{"formula": "(112) tetragonal Pd₅As₃ surface", "sg": "P4/ncc, no. 130", "xc": "ML-DFT (r2SCAN)", "vacuum work function [eV]": 4.85}